Approximate values: calculated results with some random noise added.

Estimated binding energy (positive if they attract) (Fermi level at mid-gap) for the S–B complex (SN–BAl) in wurtzite aluminium nitride (approximate HSE06 hybrid DFT): about 1.2 eV.
Entry for the H–vacancy complex (H_{i}–V_{Ge}) in argutite (germanium(IV) oxide) (remark: v_Ge–H_i can rearrange into a lower defect; v_Ge(-4) may not be converged; v_Ge can rearrange into a lower defect): approximate HSE06 hybrid DFT binding energy (positive if they attract) (Fermi level at the conduction band's bottom) = about 3.4 eV.
Property: binding energy (positive if they attract) (Fermi level at the valence band's top); system: the vacancy–Ca complex (VAl–CaLa) in rhombohedral lanthanum aluminium oxide (R-3c, #167) (remark: the host may rearrange around Ca_La–v_Al(+1); a lower state of Ca_La–v_Al(+1) may be missing; the host may rearrange around v_Al(+2); a lower state of v_Al(+2) may be missing); approximate HSE06 hybrid DFT value: about 0.84 eV.
Our approximate PBE0 estimate of the binding energy (positive if they attract) (O_F(-1) + O_F(-1) → O_F–O_F(-2)) for the O–O complex (OF–OF) in fluorite calcium difluoride is about -0.63 eV.
Density functional theory with approximate r2SCAN meta-GGA puts the binding energy (positive if they attract) (O_C(-1) + P_C(0) → O_C–P_C(-1)) for the P–O complex (PC–OC) in cubic diamond (carbon) at 5.18 eV.
Q: What is the approximate HSE06 hybrid DFT binding energy (positive if they attract) (Fermi level at mid-gap) for the vacancy–F complex (VO–FO) in o-hafnium(IV) oxide (Pca2_1, #29)? A: 0.0 eV.
Here the binding energy (positive if they attract) (Li_Al(-2) + Ti_Al(0) → Li_Al–Ti_Al(-2)) for the Ti–Li complex (TiAl–LiAl) in 2H-aluminium nitride is given by approximate r2SCAN meta-GGA as 0.23 eV.
